Rough figures, taken from calculations and perturbed at random

approximate HSE run on monoclinic HfO2 (P21/c), Mg on Hf's site next to Si on Hf's site (remark: the host may rearrange around Mg_Hf–Si_Hf(0)) finished: Eb (neutral pair from neutral constituents, positive = bound) = 1.08 eV
approximate HSE run on wurtzite gallium nitride, S(N)-Sc(Ga) finished: Eb (S(N)^{+1} + Sc(Ga)^{0} -> (S(N)–Sc(Ga))^{+1}, positive = bound) = 0.12 eV